# Surrogate-model predictions for materials that may not exist (not calculations)

ML-r²SCAN with hybrid band edges run on a-AlO1.09N0.27 on a SiGe substrate (remark: a learned potential made the glass; this method failed a lab check) finished: conduction band offset (barrier for electrons) = 1.78 eV
ML-DFT (r2SCAN) run on Cs2NpO2F4 (P-3m1, #164) finished: effective hole mass = 48 m0
ML-DFT (r2SCAN) run on Ba2Pt4Mg3As (P-4m2) finished: predicted band gap Eg = 0.00 eV
ML-DFT (r2SCAN) run on Mg17Si12 (I-43m), (100) surface finished: specific surface energy = 0.77 J/m²
ML-r²SCAN with HSE06 band edges run on HgP2 (Pna21, #33), P vacancy (remark: further charges may be stable) finished: (0/-) acceptor level above the valence band = 0.82 eV
ML-r²SCAN with HSE06 band edges run on HfW2 deposited on AlN (10-10) (remark: this method failed a lab check) finished: electron barrier height = 2.66 eV
ML-r²SCAN+rVV10 run on Ti4C3S (P63/mmc, #194) finished: shear modulus G = 171 GPa
ML-DFT (r2SCAN) run on Fe6CoPd3 (Fmmm, #69) finished: predicted band gap Eg = 0.00 eV
ML-DFT (r2SCAN) run on ScRhIn (P-62m, #189) finished: formation energy from the elements = -0.76 eV atom⁻¹
ML-DFT (PBEsol) run on Nb2HfAg (Fm-3m) finished: electrical resistivity at 300 K = 26.4 μΩ-cm
ML-DFT (r2SCAN) run on Ga2SiO5 (P21/m, #11) finished: lattice contribution to the thermal conductivity at 300 K (directional average, single isotope per element, r2SCAN + BTE) = 11.2 W/m·K
ML-DFT (r2SCAN) run on (01-12)-oriented Sr3NiPtO6 surface (R-3c, #167) finished: specific surface energy = 1.28 J/m²
ML-DFT (r2SCAN) run on HfZrO4 (P21, #4) finished: static dielectric constant κ = 22.3
ML-DFT (r2SCAN) run on MgON2 (R-3m), neutral Mg vacancy, Mg-rich finished: energy of formation = 7.71 eV
an ML model of a dielectric-dependent hybrid + spin-orbit coupling run on SrHfO3/NaNbO3 heterostructure on a (001) Ba0.5Sr0.5Hf0.25Sn0.75O3 substrate (remark: this method failed a lab check) finished: CBO (second layer relative to the first layer) = -2.75 eV
ML-DFT (r2SCAN) run on amorphous 66.2SiO2-27.4Sc2O3-6.4TiO2 (mol%) (remark: a learned potential made the glass) finished: ΔE_form = -3.23 eV atom⁻¹
ML-HSE06 + spin-orbit coupling run on In0.8125Ga0.1875As/InAs0.5625P0.4375 heterostructure on a (001) InP substrate (remark: this method failed a lab check) finished: CBO (second layer relative to the first layer) = 0.17 eV
ML-DFT (r2SCAN) run on Pd3In2P (Cmcm, #63) finished: formation energy from the elements = -0.53 eV atom⁻¹
ML-r²SCAN+rVV10 run on amorphous Ni44Hf42Ba14 oxide (remark: a learned potential made the glass) finished: per-atom formation energy = -2.97 eV atom⁻¹
ML-r²SCAN, quasi-harmonic to first order run on YbCo5Mo3AsP3 (P321) finished: r²SCAN orientation-averaged coefficient of linear thermal expansion at 300 K = 8.2 ppm/°C
ML-DFT (r2SCAN) run on TaAl15InCu4 (F-43m, #216) finished: formation energy from the elements = -0.08 eV atom⁻¹
ML-r²SCAN+rVV10 run on (001)-oriented GdZnSi3 surface (P2/m, #10) finished: specific surface energy = 1.05 J/m²
ML-DFT (r2SCAN) run on Sr6PtGa5 (Cmmm, #65) finished: predicted band gap Eg = 0.00 eV
ML-DFT (r2SCAN) run on Sr3(BO3)2 (P4bm) finished: static dielectric constant κ = 9.6
ML-HSE06 + spin-orbit coupling run on Al0.125Ga0.875As/AlAs0.125P0.875 heterostructure on a (001) GaAs substrate (remark: this method failed a lab check) finished: CBO (second layer relative to the first layer) = -0.37 eV
ML-r²SCAN with HSE06 band edges run on LaIr5 deposited on AlN (10-10) (remark: this method failed a lab check) finished: electron barrier height = 3.07 eV
ML-DFT (r2SCAN) run on Ca6Re2ON6 (R-3), at 300 K finished: isotope-pure lattice thermal conductivity (LTC) = 5.2 W/m·K
ML-r²SCAN+rVV10 run on Hf (10-10) contact to monolayer MoSe2 finished: ideal work of separation (unrelaxed) = 2.33 J/m²
ML-HSEsol run on ZnIn4Te7 (C2, #5) finished: static dielectric constant κ = 11.5
ML-r²SCAN+rVV10 with HSE06 band edges run on As (0001) contact to monolayer GaS (remark: this method failed a lab check) finished: electron barrier height = 0.76 eV
ML-r²SCAN with HSE06 band edges run on NbZn3 deposited on AlN (000-1) (remark: this method failed a lab check) finished: electron barrier height = 3.28 eV
ML-r²SCAN on a learned potential's paths run on CoCr2Se4 (C2/m, #12), interstitial Se diffusion, path: the easiest finished: migration energy barrier = 0.36 eV